Wherever a method is named below, the value is a machine-learned estimate of what it would give, not a calculation or measurement. Some random noise has been added.

In the estimated r2SCAN description of Ga on the Si sublattice placed at the V3Si-on-SiGe(001) interface (remark: an idealized interface), the bulk-to-interface segregation energy is -1.0 eV.
Entry for one Ru atom in an interstitial position in the interfacial region of Pb/Si(111) (remark: an idealized interface): estimated r2SCAN interface segregation energy (referenced to the dopant inside the semiconductor, negative if the best interface site attracts it) = -1.0 eV.
According to estimated r2SCAN, the best-site segregation energy for Zr5Ge3 on Si(110) with one Mo atom in an interstitial position at the interface (remark: an idealized interface) equals -2.74 eV.
Our estimated r2SCAN estimate of the best-site segregation energy for B on the Ge sublattice at the CuSe2/Ge(111) interface (remark: an idealized interface) is -0.3 eV.
As for Si on a host lattice site at the interface of Mo3Ge on Ge(111) (remark: an idealized interface), the segregation energy (final minus initial energy as the dopant leaves the semiconductor interior for the best interface site) with estimated r2SCAN comes out at about -0.9 eV.
In this work, the segregation energy (negative when the best interface site is more stable than a site inside the semiconductor) for an interface between Ir and Si(110) containing one In atom in place of a host Si atom (remark: an idealized interface) at the estimated r2SCAN level is about -2.3 eV.
Note that the estimated r2SCAN bulk-to-interface segregation energy for a substitutional C atom where LaGe (relaxed from COD 7222537) meets Si(110) (remark: an idealized interface) is -1.2 eV.
With exchange and correlation described by estimated r2SCAN, the best-site segregation energy for an extra Cr atom between lattice sites at the junction of YNi (relaxed from COD 2106095) and Si(001) (remark: an idealized interface) is -2.2 eV.
For the interface segregation energy (lowest-energy interface site minus semiconductor bulk site) of the YC2 (relaxed from COD 1532420)/Si(110) heterointerface hosting a single Al interstitial (remark: an idealized interface), estimated r2SCAN yields -2.62 eV.
In this work, the interfacial dopant segregation energy for the TiCr2 (relaxed from COD 1525361)/Si(111) interface with Be on a host lattice site (remark: an idealized interface) at the estimated r2SCAN level is about -2.03 eV.
What does estimated r2SCAN give for the best-site segregation energy (interface minus semiconductor interior) of an extra Zr atom between lattice sites at the boundary between Si(111) and a film of Hf5Ge3 (remark: an idealized interface)? about -3.2 eV.
The estimated r2SCAN value of the segregation energy (energy change on moving the dopant from inside the semiconductor to its most stable interface site) for Hf at an interstitial site at an interface site in the Sc3Si5/SiGe(110) stack (remark: an idealized interface) is -2.6 eV.
The estimated r2SCAN prediction for the segregation energy (energy change on moving the dopant from inside the semiconductor to its most stable interface site) of interstitial Co at an interface site in the TiCu2Al/Si(110) stack (remark: an idealized interface) is about -2.5 eV.
